{"formula": "SrCdAu", "sg": "#12", "xc": "ML-r2SCAN", "bulk resistivity at room temperature [uOhm cm]": 22.9}
{"formula": "YMg3AsP2", "sg": "#164", "xc": "ML-r²SCAN+rVV10", "shear modulus μ [GPa]": 46.3}
{"formula": "KTaO3(110)/Co(0001) interface", "xc": "ML-r²SCAN+rVV10", "remark": "this method failed a lab check", "ideal work of separation [J/m²]": 1.15}
{"formula": "Cr", "sg": "#229", "case": "Ru at infinite dilution", "xc": "ML-r2SCAN", "enthalpy of dissolution of the solute from its elemental form [eV]": 0.41}
{"formula": "BaSnF4 in bilayer form", "xc": "ML-r²SCAN+rVV10", "remark": "this method failed a lab check", "W_sep [J/m²]": 0.322}
{"formula": "Cd2Si2AsP3", "sg": "C2", "xc": "ML-HSE06 with spin-orbit coupling where it matters, averaged at 300 K, over all directions", "direction-averaged hole mass from HSE06 [m_0]": 0.39}
{"formula": "junction between InAlP (In fraction 0.6875) and In0.25Al0.75As0.4375Sb0.5625 (substrate: In0.875Al0.125As(001))", "xc": "ML-HSE06 + SOC", "remark": "this method failed a lab check", "conduction band offset (In0.25Al0.75As0.4375Sb0.5625 relative to In0.6875Al0.3125P) [eV]": 0.48}
{"formula": "junction between ZnCdS (Zn fraction 0.3125) and Si0.46875Ge0.4375Sn0.09375 (substrate: Ge(110))", "xc": "ML-HSE06 + SOC", "remark": "this method failed a lab check", "valence band offset (Zn0.3125Cd0.6875S relative to Si0.46875Ge0.4375Sn0.09375) [eV]": -1.82}
{"formula": "Mg2ZrZnSnS4", "sg": "#139", "xc": "ML-r²SCAN+rVV10", "E_f [eV per atom]": -1.21}
{"formula": "PdTe2(0001) [P-3m1] contact on BaAgP(0001) [P6_3/mmc], fit 2", "xc": "ML-r²SCAN+rVV10 with HSE06 band edges", "remark": "this method failed a lab check", "electron injection barrier [eV]": 0.95}
{"formula": "Ba9Ca2MgBi3As5", "sg": "#36", "xc": "ML-r²SCAN+rVV10", "conduction-band effective mass [m_0]": 0.49}
{"formula": "PbZr0.25Sn0.75O3/LaGaO3 on PrScO3(001)", "xc": "an ML model of a dielectric-dependent hybrid + SOC", "remark": "this method failed a lab check", "valence band offset (PbZr0.25Sn0.75O3 relative to LaGaO3) [eV]": 0.59}